Surrogate-model predictions

Crystal	Symmetry	System	Theory	Result
polar orthorhombic HfO2	-	single B atom replacing Hf and interstitial Co on neighbouring sites	ML-HSE06	binding energy (positive if they attract) (B_Hf(-1) + Co_i(+2) → B_Hf–Co_i(+1)) 1.91 eV
c-BN	-	silicon atom occupying a boron site beside substitutional gallium on the boron sublattice	estimated HSE06	stabilization energy of the pair in Ga_B(0) + Si_B(-1) → Ga_B–Si_B(-1) 1.06 eV
α-quartz SiO2	-	F_i defect paired with a single Ca atom replacing Si at nearest-neighbour distance	ML-estimated HSE06	binding energy (positive if they attract) (Ca_Si(+1) + F_i(+1) → Ca_Si–F_i(+2)) 1.56 eV
HfSiO4	I41/amd	vacancy on the Si sublattice as a nearest neighbour of La occupying one Hf site	ML-estimated HSE06	neutral binding energy 1.48 eV
bulk 2H-WS2	-	nearest-neighbor pair of Na in place of one W atom and I in place of one S atom	estimated HSE06	binding energy for E_F pinned at the valence band's top 1.14 eV
germanium	-	S_Ge-Cu_i complex	estimated HSE06	binding energy (positive if they attract) (S_Ge(0) + Cu_i(+1) → S_Ge–Cu_i(+1)) 0.79 eV
θ-Al2O3	C2/m	Ga on Al's site next to Sr on Al's site	ML-estimated HSE06	binding energy (positive if they attract) (Fermi level at the conduction band's bottom) 0 eV
bixbyite In2O3	Ia-3	interstitial In atom in the first coordination shell of the Na-on-In substitution	estimated HSE06	complex binding energy for total charge +1 4 eV
4H-SiC	P63mc	Re on Si's site next to interstitial Na	surrogate HSE06	binding energy for Re_Si(+2) + Na_i(+1) → Re_Si–Na_i(+3) -0.68 eV
diamond cubic Si	Fd-3m	Mg on Si's site next to interstitial vanadium (V, which isn't a vacancy)	ML-predicted HSE	binding energy Eb for Mg_Si⁻¹ + vanadiumᵢ⁺² -> (Mg_Si-vanadiumᵢ)⁺¹ (energy released on pairing) 2.05 eV
wurtzite GaN	-	single Y atom replacing Ga and a single Ga interstitial side by side	ML-predicted HSE06	neutral binding energy 0.36 eV
litharge-type SnO	-	first-neighbour pair formed by Hf at a site normally held by Sn and Te substituting for O	ML-predicted HSE06	complex binding energy with E_F at the valence band's top 0.25 eV
rock-salt MgO	-	F on O's site next to a vacancy of Mg	ML-estimated HSE06	binding energy of the complex formed via F_O(+1) + v_Mg(-2) → F_O–v_Mg(-1) 1.36 eV
ZnTe	F-43m	Sn occupying one Zn site with Te at an interstitial site as its nearest neighbour	ML-estimated HSE06	complex binding energy, Sn_Zn(+2) + Te_i(0) → Sn_Zn–Te_i(+2) 0.17 eV
rutile SnO2	P42/mnm	complex of Nb at a Sn site and interstitial Fe	ML-estimated HSE06	binding energy associated with Nb_Sn(+1) + Fe_i(+3) → Nb_Sn–Fe_i(+4) -0.95 eV
zinc-blende GaAs	-	Al atom occupying a Ga site paired with Cd replacing a Ga atom	ML-predicted HSE06	fixed-charge binding energy for Al_Ga(0) + Cd_Ga(-1) → Al_Ga–Cd_Ga(-1) 0.01 eV
cubic GaSb	-	nearest-neighbor pair of an Y atom occupying a Ga site and Mn on the Ga site	ML-predicted HSE06	binding energy for E_F pinned at mid-gap 0.06 eV
wurtzite AlN	P63mc	complex of calcium on the aluminum site and a silicon atom occupying a nitrogen site	surrogate HSE06	energy lowering upon pairing, Ca_Al(+1) + Si_N(+3) → Ca_Al–Si_N(+4) 4.03 eV
zinc-blende ZnSe	-	Ag on Zn's site next to C on Zn's site	ML-predicted HSE06	neutral binding energy 1.33 eV
zinc-blende ZnS	-	nearest-neighbor pair of interstitial copper and niobium at a zinc site	ML-HSE06	binding energy (positive if they attract) (Nb_Zn(0) + Cu_i(+1) → Nb_Zn–Cu_i(+1)) 0.43 eV
monoclinic ZrO2	P21/c	complex of substitutional W on the Zr site and I on the O sublattice at nearest-neighbour separation	ML-predicted HSE06	binding energy (positive if they attract) (I_O(+3) + W_Zr(+2) → I_O–W_Zr(+5)) -0.86 eV
crystalline InGaZnO4, with Ga and Zn ordered in rows	-	nearest-neighbour configuration of one W atom in place of a host Ga atom and Y substituting for In	ML-HSE06	binding energy (positive if they attract) (Fermi level at the conduction band's bottom) 0.07 eV
Hf0.5Zr0.5O2 in hafnia's polar orthorhombic form, with Hf and Zr in alternate (001) planes	-	Ge on Hf's site next to S on O's site	estimated HSE06	binding energy for E_F pinned at mid-gap 1.38 eV
monoclinic Ga2O3	-	Ge on Ga's site next to interstitial Ga	ML-predicted HSE06	binding energy for E_F pinned at mid-gap -1.07 eV
cubic Y2O3	Ia-3	S at a site normally held by O as a nearest neighbour of the Te_O substitutional defect	surrogate HSE06	binding energy, neutral complex from neutral partners 0.56 eV
wurtzite ZnO	P63mc	nearest-neighbor pair of Zr replacing a Zn atom and a Mn atom occupying a Zn site	surrogate HSE06	binding energy (positive if they attract) (between neutral defects) 0.2 eV
orthorhombic Si2N2O	-	vacant N site beside Sc in place of one Si atom	ML-HSE06	association energy for Sc_Si(-1) + v_N(-1) → Sc_Si–v_N(-2) 0.14 eV
α-quartz GeO2	-	1NN complex of one Na atom in an interstitial position with Zr on the Ge sublattice	surrogate HSE06	binding energy of the neutral pair 0.3 eV
2H-MoS2	P63/mmc	Cr at an interstitial site adjacent to one S atom in an interstitial position	ML-predicted HSE06	neutral binding energy 1.77 eV
2H-WSe2	-	first-neighbour pair formed by the O_i defect and Sc on the W sublattice	ML-estimated HSE06	complex binding energy with E_F at mid-gap 0.47 eV
wurtzite BeO	-	complex of lithium at a beryllium site and a V_O vacancy	ML-predicted HSE06	binding energy in the neutral charge state 4.82 eV
zinc-blende GaP	-	nearest-neighbour configuration of an empty Ga lattice site and one Cl atom in place of a host P atom	estimated HSE06	complex binding energy, Cl_P(+2) + v_Ga(-2) → Cl_P–v_Ga(0) 2.66 eV